Approximate values from a learned model for possibly hypothetical materials (not calculations).

1. orthorhombic yttrium orthoaluminate (001)/cubic rubidium auride oxide (110) heterointerface: ML-r2SCAN+rVV10 with HSE06 band edges valence offset (film less substrate) -2.43 eV
2. cubic sodium bromide (100)/tetragonal BaHfN2 (001) heterointerface, fit 2: ML-r2SCAN+rVV10 with HSE06 band edges valence offset (film less substrate) -2.99 eV
3. layered lithium niobite (0001)/monoclinic Ba2ZnO3 (001) heterointerface: ML-r2SCAN+rVV10 with HSE06 band edges valence offset (film less substrate) 3.03 eV
4. cubic potassium chloride (100)/cubic cadmium selenide (110) heterointerface: ML-r2SCAN+rVV10 with HSE06 band edges valence offset (film less substrate) -2.21 eV
5. F-43m TmNiSb(110) on I4/mmm SnF4(001): ML-r2SCAN+rVV10 with HSE06 band edges (remark: 4f levels left out) valence offset (film less substrate) 5.39 eV
6. C2221 Y3TaO7(100) on Immm Li2PdO2(011): ML-r2SCAN+rVV10 with HSE06 band edges valence offset (film less substrate) -0.88 eV
7. rhombohedral RbSmO2 (0001)/tetragonal bismuth oxyfluoride (001) heterointerface: ML-r2SCAN+rVV10 with HSE06 band edges (remark: 4f levels left out) valence offset (film less substrate) 3.61 eV
8. hexagonal lead iodide (0001) [4H polytype]/cubic lanthanum oxide (110) heterointerface: ML-r2SCAN+rVV10 with HSE06 band edges valence offset (film less substrate) -1.14 eV